* K₂UO₄ [I4/mmm], interstitial O diffusion, path: the easiest: ML-HSE06 on a learned potential's paths migration barrier 1.43 eV
* FeP₂O₆ [Fdd2], interstitial Fe diffusion, ion charge: 2, path: the easiest: ML-r2SCAN+U on a learned potential's paths migration barrier 1.46 eV
* Y6SO12 [R-3], Y migration by the vacancy mechanism, charge: 3, path: the easiest: ML-r2SCAN on a learned potential's paths migration barrier 2.64 eV
* HfHg₂MoS₂O₁₃ [Cmcm], interstitial Mo diffusion, ion charge: 2, path: the easiest: ML-r2SCAN on a learned potential's paths migration barrier 1.31 eV
* KLiTe [P4/nmm], Li migration by the interstitial mechanism, charge: 1, path: the easiest: ML-r2SCAN+rVV10 on a learned potential's paths migration barrier 0.35 eV
* RbRhO₂ [R3̄m], Rb vacancy diffusion, ion charge: 1, path: the easiest: ML-HSE06 on a learned potential's paths migration barrier 0.45 eV
* Nd₁₀S₁₉ [P4₂/n], interstitial S diffusion, ion charge: 2, path: the easiest: ML-r2SCAN+rVV10 on a learned potential's paths migration barrier 0.62 eV
* Y₅HfZn₆ [Immm], interstitial Zn diffusion, path: the easiest: ML-r2SCAN on a learned potential's paths migration barrier 0.27 eV
* CaS [Fm-3m], Ca migration by the vacancy mechanism, charge: 2, path: the easiest: ML-r2SCAN+U on a learned potential's paths migration barrier 1.97 eV
* LaHf₈Sc₇Ga₁₆ [Amm2], Hf vacancy diffusion, path: the easiest: ML-r2SCAN on a learned potential's paths migration barrier 2.08 eV
* Mn5Sn3 [Cmmm], Mn migration by the vacancy mechanism, path: the easiest: ML-r2SCAN on a learned potential's paths migration barrier 0.81 eV
* Ag2CoSnS4 [I-42m], Ag migration by the interstitial mechanism, charge: 1, path: the easiest: ML-r2SCAN on a learned potential's paths migration barrier 0.11 eV
* La₂Te₂S [R3̄m], La vacancy diffusion, ion charge: 3, path: the easiest: ML-HSE06 on a learned potential's paths migration barrier 1.32 eV
* NaNbO₃ [R3̄], interstitial O diffusion, path: the easiest: ML-r2SCAN on a learned potential's paths migration barrier 0.95 eV
* ordered Hf₀.₅Zr₀.₅S₃ [Pm], interstitial S diffusion, path: the easiest: ML-r2SCAN+rVV10 on a learned potential's paths migration barrier 0.63 eV
* K2ZnSi4O10 [P212121], K migration by the vacancy mechanism, charge: 3, path: the easiest: ML-HSE06 on a learned potential's paths migration barrier 0.79 eV